Al12Ir4Pd2Pt3 (Ibam) by ML-PBEsol -> modulus of rigidity (G) 79 GPa
Ta5As4 on 4H-SiC(000-1) by ML-r²SCAN -> specific interface energy γi 2.02 J/m^2
orthorhombic NaTi₂N₃ (Immm, no. 71) by ML-r²SCAN -> E_f -1.45 eV per atom
orthorhombic Ba₅O₄Te (Cmmm, no. 65), Oᵢ defect by ML-HSE06 (remark: further charges may be stable) -> donor level (+1/0) above Ev 0.07 eV
LiAlO₂(100) covered by Zn(0001) by ML-r2SCAN+rVV10 with HSE06 band edges -> φBn 2.31 eV
amorphous Hf61P35Sr4 oxide by ML-r2SCAN+rVV10 (remark: a learned potential made the glass) -> energy of formation from the elements -3.27 eV per atom
tetragonal K₂OsO₂(OH)₄ (I4/mmm, no. 139) by ML-r²SCAN -> predicted VBM–CBM gap 0.44 eV
Nb4WMo (Cmmm) by ML-r²SCAN -> ħω_p 7.20 eV
orthorhombic Fe₂Ni₅SeS₁₂ (Pbca, no. 61) by ML-r²SCAN -> modulus of rigidity (G) 66 GPa
GaAs/In₀.₂₅Al₀.₆₈₇₅Ga₀.₀₆₂₅As₀.₈₇₅P₀.₁₂₅ heterostructure, coherently strained to (001)-oriented AlAs by ML-HSE06+SOC (remark: this method failed a lab check) -> conduction-band offset (In₀.₂₅Al₀.₆₈₇₅Ga₀.₀₆₂₅As₀.₈₇₅P₀.₁₂₅ minus GaAs) 0.23 eV
Cs2PtGe3 (P-62m), Cs and Pt on each other's sites, charge: 0 by ML-r²SCAN -> energy required to interchange two atoms on nearby lattice sites 3.04 eV
Ga₀.₃₇₅In₀.₆₂₅As/In₀.₁₈₇₅Al₀.₈₁₂₅As₀.₂₅Sb₀.₇₅ heterostructure, coherently strained to (110)-oriented In₀.₄₉Ga₀.₅₁As by ML-HSE06+SOC (remark: this method failed a lab check) -> conduction-band offset (In₀.₁₈₇₅Al₀.₈₁₂₅As₀.₂₅Sb₀.₇₅ minus In₀.₆₂₅Ga₀.₃₇₅As) 0.77 eV
cubic MgAu(110)/cubic Si(100) by ML-r2SCAN+rVV10 with HSE06 band edges (remark: this method failed a lab check) -> φBn 0.59 eV
tetragonal Sc₄BiMo₆SN₆ (I4mm, no. 107) by ML-r²SCAN -> compression modulus 164 GPa
rhombohedral Y₃Pt₈Zn (R3m, no. 160) by ML-r²SCAN -> modulus of rigidity (G) 65 GPa
orthorhombic Sb₁₆Br₇Cl₈O₁₆F (Amm2, no. 38) by ML-r2SCAN+rVV10 -> effective mass (holes) 2.08 mₑ
Ba2ScTeO6 (Fm-3m), neutral O vacancy, O-rich by ML-r²SCAN -> formation enthalpy 3.29 eV
bilayer GaNH₃F₃ by ML-r2SCAN+rVV10 (remark: this method failed a lab check) -> W_sep 0.538 J/m^2
amorphous SiO2/HfO2 with an oxide layer of 75% U and 25% Lu by ML-r²SCAN (remark: a learned potential made the glass; this method failed a lab check; the HfO2 is largely crystalline) -> threshold voltage shift ΔVth -0.140 V
Zr5TiN4 (P4/m), (211) surface by ML-r²SCAN -> specific surface energy 1.94 J/m^2
LaGe2Sb (P4/mmm) by ML-r2SCAN+rVV10 -> ħω_p 6.96 eV
trigonal Na₂BiMgF₆ (P3̄m1, no. 164) by ML-r2SCAN+U+rVV10 -> effective mass (holes) 4.2 mₑ
HfSn/BAs(001) interface by ML-r²SCAN -> specific interface energy γi 0.53 J/m^2
La(001) on Ta-ended Ta2B(001) (CuAl2 structure) by ML-r2SCAN+rVV10 (remark: this method failed a lab check) -> ideal work of separation 2.67 J/m^2
trigonal NaTl₃(SeO₄)₂ (P3̄m1, no. 164), (0001) surface, from the bulk band edges by ML-r²SCAN -> ionization potential 5.98 eV
rhombohedral Sn₃PtNb₃Si (R3, no. 146), (213̄1) surface by ML-r²SCAN -> specific surface energy 1.41 J/m^2
triclinic TeS (P1, no. 1), V_S defect by ML-DD-RSH-CAM (remark: further charges may be stable) -> acceptor ionization energy (0/-1) 0.85 eV
Ge/GaAs0.75Sb0.25 on Ge(110) by ML-HSE06+SOC (remark: this method failed a lab check) -> conduction-band offset (GaAs₀.₇₅Sb₀.₂₅ minus Ge) 0.05 eV
rhombohedral MgTiO₃(011̄2) on a cubic BaSnO₃(110) substrate, fit 2 by ML-r2SCAN+rVV10 with HSE06 band edges -> valence-band offset (MgTiO₃ minus BaSnO₃) -0.19 eV
cubic SnGe₇F₃₂ (I4̄3m, no. 217), (100) surface by ML-r²SCAN -> ionization potential 10.27 eV
non-crystalline (ZnO)₀.₅₂₆(WO₃)₀.₂₈₉(GeO₂)₀.₁₅₅(In₂O₃)₀.₀₃₁ by ML-r²SCAN (remark: a learned potential made the glass) -> low-frequency dielectric constant 11.6
Li2SiF6 (P3m1) by ML-PBE0 -> high-frequency dielectric constant ε∞ 1.86